Surrogate-model predictions

We ran ML-predicted r2SCAN+rVV10 on P6/mmm NbB2(10-11) on P63/mmc AlTi4N3(0001) and found that its work of separation is 4.7 J/m².
When the HfSiO4(100)/Ca(111) interface is calculated with ML-predicted r2SCAN+rVV10 (remark: this method failed a lab check: a work of adhesion's change between two substrates), the work of separation is 1.3 J/m².
When Ag2O(110) [Pn-3m] on top of LaLuO3(001) [Pnma] is calculated with ML-predicted r2SCAN+rVV10, the work of separation is 1.5 J/m².
We ran ML-predicted r2SCAN+rVV10 on Hf5Ge3(10-10) [P6_3/mcm] on top of Nb3B4(001) [Immm] and found that its work of separation is 4.4 J/m².
When ScPt(110) [Pm-3m] on top of GaAs(110) [F-43m] is calculated with ML-predicted r2SCAN+rVV10 (remark: this method failed a lab check: work of separation), the work of separation is 1.9 J/m².
We ran ML-predicted r2SCAN+rVV10 on NiSb(10-10) [P6_3/mmc] on top of SiO2(001) [P4_12_12] (remark: this method failed a lab check: work of separation) and found that its work of separation is 0.8 J/m².
We ran ML-predicted r2SCAN+rVV10 on Pnma IrGe(001) on Fm-3m Pt(110) and found that its work of separation is 3.5 J/m².
We ran ML-predicted r2SCAN+rVV10 on BaMgF4(010) [Cmc2_1] on top of SnSe(010) [Cmcm] and found that its work of separation is 0.3 J/m².
We ran ML-predicted r2SCAN+rVV10 on YB4(001) [P4/mbm] on top of Y2C(10-14) [R-3m] and found that its work of separation is 4.5 J/m².
We ran ML-predicted r2SCAN+rVV10 on Be(10-10) [P6_3/mmc] on top of YB4(001) [P4/mbm] and found that its work of separation is 2.9 J/m².
We ran ML-predicted r2SCAN+rVV10 on Pd2B(010) [Pnnm] on top of YH2(111) [Fm-3m] and found that its work of separation is 2.3 J/m².
We ran ML-predicted r2SCAN+rVV10 on Ag(100) [Fm-3m] on top of LaSn3(110) [Pm-3m] and found that its work of separation is 1.5 J/m².